Machine-learning estimates, not calculations

Q: What does ML-estimated r2SCAN+rVV10 give for hexagonal Mg(0001) on a rhombohedral SrSn$_2$As$_2$(0001) substrate?
A: The work of separation is 0.6 J/m².